Machine-learning estimates, not calculations

| Crystal | Space group | Case | Functional | Result |
|---|---|---|---|---|
| wurtzite GaN | P63mc | Hf on Ga's site next to In on Ga's site | surrogate HSE06 | E_bind for (Hf_Ga-In_Ga) (q = +1) formed from Hf_Ga (q = +1) + In_Ga (q = 0) (energy released on pairing) 0.02 eV |
| 4H-carborundum | P6_3mc, no. 186 | substitutional vanadium impurity at the silicon site next to the lithium interstitial | ML-predicted HSE06 | E_bind for (vanadium_Si-Li_i) (q = 0) formed from vanadium_Si (q = -1) + Li_i (q = +1) (energy released on pairing) 1.12 eV |
| monoclinic HfO2 | P21/c | B on Hf's site next to Y on Hf's site | ML-estimated HSE06 | E_bind for EF = Ev + Eg/2 (energy released on pairing) 0.28 eV |